Estimates, from a fitted model

For each compound: ML-estimated E_g [eV]; ML-estimated zero-frequency dielectric constant; ML-estimated heat of formation [eV/atom]
Na$_2$Ba$_3$Si$_4$O$_{12}$: 6.4 8.8 -3.2
Er(GaS2)3: 2.8 12.4 -1.3
Hf$_{0.95}$Al$_{0.05}$S$_2$: 2.0 24.8 -1.8
CdTe$_{0.6}$S$_{0.4}$: 1.5 10.2 -0.60
GdIn2ClO4: 3.3 12.8 -2.4
Sb$_{0.3}$Bi$_{0.7}$SI: 1.6 48.6 -0.38
CoNb$_3$O$_6$ (Immm, No. 71): 0.72 21.5 -2.5
CuBi(VS$_3$)$_2$: 0.53 25.4 -0.70
FeGeS$_3$: 1.7 10.3 -0.53
Tl$_{5.8}$Li$_{0.2}$CuTe$_2$O$_{10}$: 2.3 20.1 -1.0
Rb$_2$Zn(GeSe$_3$)$_2$: 2.2 8.6 -0.8
CdTaSe$_3$: 0.64 25.3 -0.74
Nd$_2$SiO$_4$(CO$_3$): 6.1 11.9 -3.2
As2O2.5Se2.5: 2.3 10.3 -0.66
MgBa2CrO6: 1.6 16.2 -2.7
Na$_{0.9}$Li$_{0.1}$Cl: 8.3 6.2 -2.1
Ba$_{0.6}$Sr$_{0.4}$Si$_2$: 1.2 18.3 -0.46
AgYb$_{0.11}$In$_{0.89}$Te$_2$: 1.0 13.7 -0.37
ZnIn$_2$Se$_{1.5}$Te$_{2.5}$: 1.5 11.2 -0.56
AsOsO: 1.5 19.9 -0.70
BaGd$_{1.96}$Pr$_{0.04}$ZnO$_5$: 4.6 21.0 -3.2
Sm2CrFeO6: 1.9 23.4 -3.0
LaAsSF$_6$: 4.8 8.8 -2.8
Al0.8In0.2Sb0.25As0.75: 1.7 11.7 -0.44